Estimated by a model fitted to DFT

ML-HSE06 predicts that the aluminum-silver pair (Al_Si–Ag_C) in 4H-silicon carbide has a complex binding energy (E_F at the CBM, positive means attraction) of -1.36 eV.